These calculated values have been blurred a little, so none is exact

compound; case; theory; remark; result
monoclinic ZrO2; Cl substituting for O paired with an extra F atom between lattice sites at nearest-neighbour distance; approximate HSE06; "F_i(+1) can rearrange into a lower defect; F_i can rearrange into a lower defect"; stabilization energy of the pair in Cl_O(+1) + F_i(+1) → Cl_O–F_i(+2) 1.95 eV
alpha-GaN; complex of carbon on the gallium site and carbon on the gallium site; approximate HSE06; -; fixed-charge binding energy (q = -2) 2.81 eV